Surrogate-model predictions

α-quartz SiO2, Mg on Si's site next to Na on Si's site by ML-HSE06 → neutral binding energy 4.11 eV
anatase (TiO2), complex of a vacancy on the Ti sublattice and one Cu atom in an interstitial position at nearest-neighbour separation by ML-HSE06 → reaction energy gain for v_Ti(-4) + Cu_i(+1) → v_Ti–Cu_i(-3) 1.41 eV
rhombohedral LiTaO3, diffusing Si interstitials, q = 0 by surrogate r2SCAN → hopping barrier for long-range diffusion 0.96 eV
Si-I, vanadium interstitial adjacent to a Cu interstitial by ML-HSE06 hybrid DFT → binding energy Eb (Cuᵢ[0] + vanadiumᵢ[0] ⇌ (Cuᵢ-vanadiumᵢ)[0], energy cost of separating the pair) 0.93 eV
zinc-blende CdTe [F-43m], Ti on the Cd sublattice and the Ag_Cd substitutional defect side by side by estimated HSE06 (remark: shallow levels aren't counted) → ε(0/-1) measured down from the conduction band edge 0.37 eV
bulk hexagonal BN, Sn occupying one B site adjacent to La occupying one B site by estimated HSE06 (remark: shallow levels aren't counted) → +2/+1 charge-state transition energy above the VBM 0.77 eV
wurtzite ZnO [P63mc], complex of Cl substituting for O and P substituting for Zn at nearest-neighbour separation by surrogate HSE06 → binding energy (Fermi level at the valence band's top) -1.72 eV
diamond (C), 1NN complex of one C atom in an interstitial position with an extra F atom between lattice sites by surrogate HSE06 → fixed-charge binding energy (q = 0) 2.85 eV
bixbyite In2O3 [Ia-3], N_O-Ni_In complex by surrogate HSE06 (remark: shallow levels aren't counted) → transition level above valence band (+3/+2) 1.17 eV
zinc-blende GaAs [F-43m], 1NN complex of N at a site normally held by As with Re substituting for Ga by surrogate HSE06 → binding energy of the complex formed via N_As(0) + Re_Ga(0) → N_As–Re_Ga(0) 0.35 eV
α-Al2O3, complex of iron on the aluminum site and a vacant oxygen site by ML-predicted HSE06 → binding energy (positive if they attract) (between neutral defects) 1.69 eV
monoclinic HfO2 [P21/c], O_Hf substitutional defect with the Sn-on-Hf substitution as its nearest neighbour by ML-estimated HSE06 → binding energy (positive if they attract) (Fermi level at the conduction band's bottom) -0.34 eV
β-Ga2O3 [C2/m], Mo on Ga's site next to Ti on Ga's site by ML-estimated HSE06 (remark: shallow levels aren't counted) → +2/+1 ionization level above the VBM 2.76 eV
zinc-blende SiGe [F-43m], nearest-neighbor pair of gallium replacing a silicon atom and silver substituting for germanium, an ordered alloy by estimated HSE06 → neutral-state association energy 0.7 eV
wurtzite AlN [P63mc], Fe on Al's site next to Zr on Al's site by estimated HSE06 → energy lowering upon pairing, Fe_Al(-1) + Zr_Al(0) → Fe_Al–Zr_Al(-1) 0.64 eV
Hf0.5Zr0.5O2 in hafnia's polar orthorhombic form, with Hf and Zr in alternate (001) planes, nearest-neighbor pair of P substituting for Hf and N in place of one O atom by ML-HSE06 (remark: shallow levels aren't counted) → ε(+4/+2) − E_V 1.89 eV
tetragonal SrTiO3, nearest-neighbor pair of Re in place of one Sr atom and substitutional Mg on the Ti sublattice by surrogate HSE06 → binding energy of the pair in charge state +1 0.47 eV
Si2N2O [Cmc21], substitutional As on the Si site paired with the O-on-N substitution at nearest-neighbour distance by estimated HSE06 → binding energy evaluated at the valence band's top -1.21 eV
CaF2 [Fm-3m], complex of substitutional Cd on the Ca sublattice and a Co atom at an interstitial site by estimated HSE06 (remark: shallow levels aren't counted) → ε(+3/+2) − E_V 1.36 eV
hexagonal La2O3 [P-3m1], N-on-O substitution with Mo occupying one La site as its nearest neighbour by surrogate HSE06 → binding energy (positive if they attract) (Mo_La(+3) + N_O(+3) → Mo_La–N_O(+6)) -0.13 eV
In0.5Ga0.5As, with In and Ga in alternate (001) planes (the real alloy is mostly random), V_In vacancy beside substitutional Ca on the In sublattice by estimated HSE06 → binding energy (positive if they attract) (Ca_In(-1) + v_In(0) + h⁺ → Ca_In–v_In(0)) 0.77 eV
wurtzite GaN, W substituting for Ga and one Zn atom in place of a host Ga atom on neighbouring sites by ML-predicted HSE06 (remark: shallow levels aren't counted) → transition level above valence band (+1/0) 2.36 eV
WS2 [P63/mmc], mobile interstitial P in the +1 charge state, bulk 2H by ML-predicted r2SCAN → migration energy 0.96 eV
ZrSiO4 [I41/amd], first-neighbour pair formed by an extra Zr atom between lattice sites and the Nb_Si substitutional defect by ML-estimated HSE06 → binding energy (positive if they attract) (Nb_Si(0) + Zr_i(0) → Nb_Si–Zr_i(0)) 1.83 eV
zinc-blende InP, Nb on In's site next to P on In's site by ML-predicted HSE06 → fixed-charge binding energy for Nb_In(+2) + P_In(+2) → Nb_In–P_In(+4) -1.05 eV
SiC [P63mc], Bi hopping via vacancies, 4H, on Si's site, paired with a vacancy of Si, charge +2 by ML-predicted r2SCAN → migration barrier 6.36 eV
diamond-cubic Ge, complex of an interstitial manganese atom and an interstitial vanadium atom by ML-HSE06 → E_bind (Mn_i^0 + vanadium_i^0 ⇌ (Mn_i-vanadium_i)^0, > 0 is attractive) 1.12 eV
monoclinic ZrO2, Ba on the Zr sublattice as a nearest neighbour of a single Li atom replacing Zr by ML-HSE06 (remark: shallow levels aren't counted) → ε(0/-1) referenced to the valence band edge 1 eV
zinc-blende BAs, Cu_i interstitial beside an extra, interstitial copper atom by ML-estimated HSE06 → binding energy, neutral complex from neutral partners 1.26 eV
ZnS [F-43m], Zn-site La with an adjacent Zn vacancy, q = -1, zinc-blende by ML-estimated HSE06 → hopping barrier for long-range diffusion 1.8 eV
Cu2O [Pn-3m], substitutional Nb on the Cu sublattice paired with an extra, interstitial Co atom by ML-predicted HSE06 → complex binding energy for total charge +3 -1.05 eV
rhombohedral LaAlO3, nearest-neighbor pair of an oxygen vacancy and rhenium substituting for aluminum by ML-estimated HSE06 (remark: shallow levels aren't counted) → transition level above valence band (+3/+2) 2.98 eV